cubic Li15Au4(100) slab (No. 220) by an ML model of the study of adsorption in HSE06+D4 (starting from r2SCAN's structures) → E_ads of CO (HSE06+D4) -1.3 eV
tetragonal Co2NiGa3 (No. 123), neutral Ni vacancy defect, at the Ni-rich extreme by ML-r2SCAN → ΔE_f 0.5 eV
RaCu2O3 (Cmmm) by ML-r2SCAN (remark: without LO-TO splitting) → highest Γ-point phonon frequency 569 cm⁻¹
tetragonal Mn2GaSiGeO8 (No. 139) by ML-r2SCAN+U → m_h* 8 m₀
Sn2TeAt2 (R-3m) by ML-r2SCAN → estimated energy band gap 0.9 eV
amorphous Mg42Bi35Al23 oxynitride with 45% N by ML-r2SCAN (remark: a learned potential made the glass) → total dielectric constant (electronic + ionic) 17
tetragonal MnCo2NiN (No. 123) by ML-PBEsol → electron-phonon resistivity at 300 K 31 uOhm cm
KI (100) (Fm-3m) on a TmIn3 (111) (Pm-3m) substrate by ML-r2SCAN+rVV10 (remark: this method failed a lab check) → work of separation per unit area 0.4 J m-2
orthorhombic Ca3BeS4 (No. 31) by ML-r2SCAN → ΔE_f -2.0 eV per atom
SiGe (50% Ge)/SiGe (15.625% Ge) heterojunction on Si(110) by ML-HSE06 + spin-orbit coupling (remark: this method failed a lab check) → conduction-band edge of the second layer above that of the first layer -0.1 eV
orthorhombic ordered Cs0.75Rb0.25Au (No. 47), Au vacancy defect by ML-HSE06 (remark: further charges may be stable) → acceptor ionization energy (−/0) 1.2 eV
rhombohedral CaFe2Bi (No. 166) by ML-r2SCAN → B_0 54 GPa
non-crystalline Co20Nb4Ge73B3 by ML-r2SCAN (remark: a learned potential made the glass) → density ρ 6.3 g/cm^3
trigonal NiIr8(0001) slab (No. 164) by ML-r2SCAN → specific surface energy 2.3 J m-2
amorphous Si97Ti3 oxide by ML-r2SCAN (remark: a learned potential made the glass) → estimated E_gap (incl. tail states) 4.5 eV
tetragonal ScHf3Se6 (No. 141) by ML-r2SCAN+rVV10 → ΔE_f -1.6 eV per atom